{"compound": "PtCoO2(11−20) covered by Cr(110)", "method": "ML-r2SCAN+rVV10", "remark": "this method failed a lab check", "contact angle (CA) [deg]": 78}
{"compound": "Mg3(PO4)2", "space_group": "I-4", "method": "ML-r²SCAN", "effective hole mass parallel to the ab plane [m_0]": 10.0}